Estimated by a model fitted to DFT

Q: What does estimated HSE06 give for the 1NN complex of Ba occupying one Hf site with As substituting for Hf in monoclinic HfO2 in P21/c (remark: shallow levels aren't counted)?
A: The +2/+1 level below the conduction band minimum is 5.25 eV.

Task: estimate the surrogate HSE06 result for Mo on Al's site next to interstitial Be in θ-Al2O3 in C2/m (remark: shallow levels aren't counted).
Answer: transition level below conduction band (-1/-2) 0.05 eV

Task: estimate the ML-HSE06 result for a single Sr atom replacing Zr next to S substituting for O in Hf0.5Zr0.5O2 in hafnia's polar orthorhombic form, with Hf and Zr in alternate (001) planes.
Answer: binding energy (positive if they attract) (between neutral defects) 3 eV

Task: estimate the ML-estimated HSE06 result for a C_O substitution paired with a vacant Zr site in monoclinic ZrO2.
Answer: E_B (neutral) 9.08 eV